# Estimates from a network trained on simulations for real and hypothetical materials (not simulated directly)

With ML-DD-RSH-CAM, we obtain for S vacancy in Ba3Zn3Sn2S8 [P1] (remark: further charges may be stable) a trap level Et − Ev (+1/0) of 1.44 eV.